Machine-learning estimates, not calculations

| Compound | Theory | Remark | Result |
|---|---|---|---|
| P6/mmm LaCu2(10-11) on Fd-3m YRh2(100) | estimated r2SCAN+rVV10 | - | separation work 2.96 J/m² |
| Fd-3m YNi2(111) on Pm-3m YB6(111) | estimated r2SCAN+rVV10 | - | separation work 2.61 J/m² |
| MoB (001) deposited on Al (100) | estimated r2SCAN+rVV10 | - | separation work 3.26 J/m² |
| Zr₃Si (100) deposited on YMg (110) | estimated r2SCAN+rVV10 | - | separation work 2.49 J/m² |
| TaSi₂ (101̄1) (C40 structure)/Cu (001) interface | estimated r2SCAN+rVV10 | this method has passed no lab check, and failed one on pairs that react | ideal work of separation (W_sep) 3.18 J/m² |
| KBr (001) (rock salt structure)/Al₃Sc (111) interface | estimated r2SCAN+rVV10 | this method failed a lab check: a work of adhesion's change between two substrates | ideal work of separation (W_sep) 0.35 J/m² |
| TaIr₃ (100) deposited on SrNbO₃ (010) | estimated r2SCAN+rVV10 | - | separation work 4.04 J/m² |
| Zr₂InN (0001) deposited on GaAs (100) | estimated r2SCAN+rVV10 | this method failed a lab check: work of separation | separation work 3.1 J/m² |
| Ir (110) deposited on CaMg₂As₂ (0001) | estimated r2SCAN+rVV10 | this method failed a lab check: work of separation | separation work 2.91 J/m² |
| Pd₄S (110) deposited on Cu₃VS₄ (110) | estimated r2SCAN+rVV10 | this method failed a lab check: work of separation | separation work 1.93 J/m² |
| Y-terminated YB₂ (0001) (aluminium diboride structure)/Ga (010) interface | estimated r2SCAN+rVV10 | this method has passed no lab check, and failed one on pairs that react | ideal work of separation (W_sep) 2.59 J/m² |
| ErSb (100) deposited on Zr₅Te₄ (110) | estimated r2SCAN+rVV10 | - | separation work 0.83 J/m² |